Estimated by a model fitted to DFT

Q: What does ML-predicted DFT-HSE06 give for Ca on Sn's site next to interstitial H in rutile SnO2 (P42/mnm) (remark: shallow levels aren't counted)?
A: The (+1/0) donor level above the valence band is 0.59 eV.

Task: estimate the ML-DFT-HSE06 result for Nb_Al-Hf_Al in α-alumina (remark: shallow levels aren't counted).
Answer: (+2/+1) double donor level above the valence band 4.14 eV

Q: What does ML-DFT-HSE06 give for Cd_Hf-C_O in baddeleyite-type hafnium oxide (remark: shallow levels aren't counted)?
A: The (+2/+1) double donor level above the valence band is 3.36 eV.

Task: estimate the ML-estimated DFT-HSE06 result for Ga on Hf's site next to Li on Hf's site in HfZrO4 (Pc) (an ordered alloy) (remark: shallow levels aren't counted).
Answer: (-1/-2) double acceptor level above the valence band 1.48 eV

Task: estimate the surrogate DFT-HSE06 result for Re on B's site next to Sn on B's site in h-BN (P63/mmc) (remark: shallow levels aren't counted).
Answer: (-1/-2) double acceptor level above the valence band 5.3 eV

Task: estimate the ML-predicted DFT-HSE06 result for Cu on Ga's site next to Mg on Ga's site in β-Ga2O3 (C2/m) (remark: shallow levels aren't counted).
Answer: (-1/-2) double acceptor level above the valence band 2.12 eV

Q: What does surrogate DFT-HSE06 give for C on Se's site next to N on Se's site in 2H-WSe2 (P63/mmc) (remark: shallow levels aren't counted)?
A: The (-1/-2) double acceptor level above the valence band is 0.99 eV.

Q: What does ML-estimated DFT-HSE06 give for Ta_Al-F_O in rhombohedral lanthanum aluminate (remark: shallow levels aren't counted)?
A: The (+2/+1) double donor level above the valence band is 4.54 eV.